Crystal	Symmetry	Case	Functional	Remark	Result
Fm-3m CaS(100) on P-4m2 AlInAs2(100) [zincblende (110)]	-	-	ML-r2SCAN+rVV10 with HSE06 band edges	-	VBO (CaS − AlInAs₂) -1.56 eV
ML WSi₂N₄ supported on Sn(100)	-	-	ML-r2SCAN+rVV10 with HSE06 band edges	this method failed a lab check	n-type Schottky barrier 1.08 eV
SrCoF4	I41/a	(110) surface	ML-r2SCAN+U	-	ionization energy 6.17 eV
In₁₅.₈Zn₁₃.₃Sn₁₁.₃O₅₉.₆ glass	-	-	ML-r2SCAN+rVV10	a learned potential made the glass	formation energy -1.72 eV per atom
LaSi on β-Ga2O3(100)	-	-	ML-r2SCAN with HSE06 band edges	this method failed a lab check	n-type Schottky barrier 0.01 eV
Si₂₂.₅La₈.₈B₂.₁Ge₁.₈O₆₄.₉ glass	-	-	ML-r2SCAN with HSE06's shift	a learned potential made the glass; this method failed a lab check	estimated Tauc bandgap Eg 6.49 eV
K6Ca5Nb2Bi2O18	C2/m	-	ML-r2SCAN, quasi-harmonic to first order	-	r²SCAN orientation-averaged coefficient of linear thermal expansion at 300 K 12.6 ×10⁻⁶ K⁻¹
amorphous SiO₂/HfO₂ interface modified by an oxide layer of 50 at.% W and 50 at.% Zr on a cation basis	-	-	ML-DFT (r2SCAN)	a learned potential made the glass; this method failed a lab check; the HfO2 is largely crystalline	shift in threshold voltage -0.150 V